ML estimates (not calculations):

According to ML-r2SCAN, B₇MnTb₃ (Cmcm, #63) has an imaginary part of the interband dielectric function at 1.5 eV of 16.

According to ML-r2SCAN, ZrRu4P3 (P4/mmm) has an imaginary part of the interband dielectric function at 1.5 eV of 19.

According to ML-r2SCAN, Co₃O₂Y₉ (P3̄m1, #164) has an imaginary part of the interband dielectric function at 1.5 eV of 21.

At the ML-r2SCAN level, Sr6NdGaGe5 (Cmcm) shows an imaginary part of the interband dielectric function at 1.5 eV of 12.

At the ML-r2SCAN+rVV10 level, Bi₂O (P3̄m1, #164) shows an imaginary part of the interband dielectric function at 1.5 eV of 14.

At the ML-r2SCAN level, AuMoZr (P6̄m2, #187) shows an imaginary part of the interband dielectric function at 1.5 eV of 31.

At the ML-r2SCAN level, Pd₄Si (Fdd2, #43) shows an imaginary part of the interband dielectric function at 1.5 eV of 23.

At the ML-r2SCAN level, Ta2Nb6Co3Rh (F-43m) shows an imaginary part of the interband dielectric function at 1.5 eV of 44.

According to ML-r2SCAN+rVV10, Ni₂Se₃ (R3̄m, #166) has an imaginary part of the interband dielectric function at 1.5 eV of 29.

According to ML-r2SCAN, Ag₆Ba₃Mg₁₀Sc₃ (P3m1, #156) has an imaginary part of the interband dielectric function at 1.5 eV of 18.

According to ML-r2SCAN, Pt6Cu5Si (Immm) has an imaginary part of the interband dielectric function at 1.5 eV of 22.

According to ML-r2SCAN+rVV10, AgBa₂Cu₂GaLu₂ (R3m, #160) has an imaginary part of the interband dielectric function at 1.5 eV of 20.

At the ML-r2SCAN level, CuPdScZn (F4̄3m, #216) shows an imaginary part of the interband dielectric function at 1.5 eV of 7.

According to ML-r2SCAN, AlGa₂Sr₈ (Immm, #71) has an imaginary part of the interband dielectric function at 1.5 eV of 21.

At the ML-r2SCAN level, Zr3In10Ga4Cu12 (P63mc) shows an imaginary part of the interband dielectric function at 1.5 eV of 37.

At the ML-r2SCAN level, Hf₂Ni₃Te₂ (C2/m, #12) shows an imaginary part of the interband dielectric function at 1.5 eV of 16.

At the ML-r2SCAN level, P₄Pd₃Ta₂Y₃Zn₂ (Cmmm, #65) shows an imaginary part of the interband dielectric function at 1.5 eV of 18.

At the ML-r2SCAN level, AgMgN₂Re₄ (P6̄m2, #187) shows an imaginary part of the interband dielectric function at 1.5 eV of 24.

At the ML-r2SCAN level, Ga₉Ir₅Sr₂ (I4/mmm, #139) shows an imaginary part of the interband dielectric function at 1.5 eV of 19.

According to ML-r2SCAN, FeIr₃Mn₅ (Pm, #6) has an imaginary part of the interband dielectric function at 1.5 eV of 33.

At the ML-r2SCAN level, Ga₅Rh₄Y₂ (Pm, #6) shows an imaginary part of the interband dielectric function at 1.5 eV of 23.

According to ML-r2SCAN, Al₂CaCd (Cmcm, #63) has an imaginary part of the interband dielectric function at 1.5 eV of 32.

At the ML-r2SCAN level, ScSn2Rh2 (P4/nmm) shows an imaginary part of the interband dielectric function at 1.5 eV of 21.

According to ML-r2SCAN, NbRh₂Zn (P4/mmm, #123) has an imaginary part of the interband dielectric function at 1.5 eV of 27.